Learned estimates of DFT results (not first-principles results):

## C4H16In2N2Te7As2 (No. 15)
ML-r2SCAN+rVV10 results
ΔE to next CB: 0.03 eV

## Mg7CdSn4O16 (No. 2)
ML-r2SCAN results
ΔE to next CB: 2.46 eV